{"formula": "La2MgNi3As4", "sg": "P-4m2, no. 115", "xc": "ML-r2SCAN", "estimated E_gap [eV]": 0.00}
{"formula": "tetragonal Mn3Ga (112) on monoclinic InTaO4 (010)", "xc": "ML-r2SCAN+rVV10", "remark": "this method failed a lab check", "interfacial work of separation [J m⁻²]": 1.67}
{"formula": "Ba2Zr7O16", "sg": "R-3, no. 148", "case": "Ti substituting for Zr (TiZr)", "xc": "ML-r2SCAN with HSE06 band edges", "remark": "further charges may be stable", "(1+/0) defect level above the top of the valence band [eV]": 0.80}
{"formula": "Ir", "sg": "Fm-3m, no. 225", "case": "isolated Ag solute atom", "xc": "ML-r2SCAN", "solution enthalpy referenced to the pure solute element [eV]": 1.61}
{"formula": "La2TbMo2WN9", "sg": "P21", "xc": "ML-r2SCAN", "remark": "without LO-TO splitting", "ω_max(Γ) [cm-1]": 985}
{"formula": "K4Be3O5", "sg": "C2/c", "case": "(010) surface", "xc": "ML-r2SCAN", "specific surface energy [J m⁻²]": 0.52}
{"formula": "Tb3Y5Tm2Ag10Te20", "sg": "P21/m", "xc": "ML-r2SCAN", "electronic part of the relative permittivity at the r²SCAN level": 9.9}
{"formula": "Ca7V3N9(010)", "sg": "P-1, no. 2", "xc": "ML-r2SCAN", "specific surface energy [J m⁻²]": 0.95}